Compound & Symmetry & System & Theory & Remark & Result \\
\hline
film of PdBi$_{2}$ on GaN(0001) & - & - & ML-r²SCAN with HSE06 band edges & this method failed a lab check & electron barrier height 0.71 eV \\
WSi$_{2}$(110)–monolayer ZrS$_{3}$ interface & - & - & ML-r²SCAN+rVV10 & - & energy per unit area to separate the interface into unrelaxed slabs 1.77 J/m2 \\
a-GeO$_{2}$-SiO$_{2}$-Al$_{2}$O$_{3}$ (molar ratio 55.4:35.9:8.7) & - & - & ML-r²SCAN with HSE06's shift & a learned potential made the glass; this method failed a lab check & estimated Tauc optical gap 5.15 eV \\
Sr2VSbO6 & C2/m & V and Sb on each other's sites, charge: 0 & ML-r²SCAN+U & - & antisite pair formation energy (nearby sites) 0.44 eV \\
HfSi$_{2}$C$_{3}$N$_{8}$ & Cc, monoclinic & - & ML-r²SCAN & - & effective mass of holes 2.90 mₑ \\
In$_{0.0625}$Al$_{0.6875}$Ga$_{0.25}$Sb–In$_{0.125}$Al$_{0.875}$As$_{0.125}$Sb$_{0.875}$ heterointerface, strained to InAs$_{0.8125}$Sb$_{0.1875}$ (001) & - & - & ML-HSE06 with spin–orbit coupling & this method failed a lab check & E$_{v}$(In$_{0.0625}$Al$_{0.6875}$Ga$_{0.25}$Sb) - E$_{v}$(In$_{0.125}$Al$_{0.875}$As$_{0.125}$Sb$_{0.875}$) 0.14 eV \\
As$_{2}$RuPt & P6$_{3}$/mmc, hexagonal & - & ML-r²SCAN & - & estimated E$_{g}$ 0.00 eV \\
film of Cd on AlGaN$_{2}$(000$\bar{1}$) & - & - & ML-r²SCAN & - & interfacial energy 1.67 J/m2 \\
Sr8Pd3P43 & R32 & - & ML-r²SCAN & - & estimated E$_{g}$ 0.00 eV \\
film of Ta(100) on AgScSe$_{2}$(0001) & - & - & ML-r²SCAN+rVV10 & this method failed a lab check & W$_{sep}$ 2.14 J/m2 \\
film of TiNi$_{2}$Ga on BeTe(110) & - & - & ML-r²SCAN with HSE06 band edges & this method failed a lab check & electron barrier height 1.64 eV \\
Sn$_{2}$GeAs$_{4}$ & P2/m, monoclinic & - & ML-HSE06 & - & estimated E$_{g}$ 0.07 eV \\
Fm-3m NbC(100) on P63cm YInO3(10-10) & - & - & ML-r²SCAN+rVV10 & this method failed a lab check & W$_{sep}$ 1.47 J/m2 \\
Bi$_{4}$Au$_{6}$La & Pmmm, orthorhombic & - & ML-r²SCAN & - & shear modulus G 13.9 GPa \\
BN & P6$_{3}$/mmc, hexagonal & silicon-on-boron substitution & ML-r²SCAN & further charges may be stable & E(-1/0) - E$_{VBM}$ 3.45 eV \\
Ac3La3Hf7SiO28 & Imm2 & - & ML-r²SCAN & - & estimated E$_{g}$ 3.57 eV \\
GaN/a-Tm$_{0.8}$Zr$_{0.2}$O$_{1.6}$ interface & - & - & ML-r²SCAN with hybrid band edges & a learned potential made the glass; this method failed a lab check; 4f levels left out & conduction-band offset ΔE$_{c}$ (barrier for electrons) 1.50 eV \\
Y$_{13}$Tm$_{3}$O$_{24}$ & P1, triclinic & - & ML-PBE0 & 4f levels left out & estimated E$_{g}$ 6.39 eV \\
SnRb$_{6}$Cl$_{8}$ & R$\bar{3}$, rhombohedral & - & ML-r²SCAN+rVV10 & - & estimated E$_{g}$ 4.15 eV \\
FeCd$_{2}$Be$_{3}$Ba$_{2}$Te$_{8}$ & I$\bar{4}$, tetragonal & - & ML-r²SCAN & - & clamped-ion permittivity ε$_{∞}$ computed with the r2SCAN functional 7.47 \\
Hf(0001)/hexagonal CdS(10$\bar{1}$0) interface & - & - & ML-r²SCAN+rVV10 with HSE06 band edges & this method failed a lab check & electron barrier height 0.08 eV \\
Fm-3m Cs2PtCl6(110) on Fm-3m K2O(110) & - & - & ML-r²SCAN+rVV10 with HSE06 band edges & - & E$_{v}$(Cs$_{2}$PtCl$_{6}$) - E$_{v}$(K$_{2}$O) -1.91 eV \\
Ca$_{3}$PN(110)/TiO$_{2}$(100) [P4$_{2}$/mnm] interface & - & - & ML-r²SCAN+rVV10 with HSE06 band edges & - & E$_{v}$(Ca$_{3}$PN) - E$_{v}$(TiO$_{2}$) 3.08 eV \\
TaInZn$_{2}$O$_{6}$ & R3, rhombohedral & (0001) face, from the bulk band edges & ML-HSE06 & - & ionization potential 7.33 eV \\